Machine-learning estimates, not calculations

compound, method, work of separation [J/m²]
Fm3̄m cobalt(110)/Pm3̄m TmAu(110) stack, ML-predicted r²SCAN+rVV10, 3.51